These calculated values have been blurred a little, so none is exact

Formula	Symmetry	Case	Theory	Charge-state transition level (-/2-) referenced to the VBM [eV]
orthorhombic HfO<sub>2</sub>	Pca2<sub>1</sub>	complex of a missing O atom and Hf-site Si	approximate hybrid DFT (HSE06)	5.22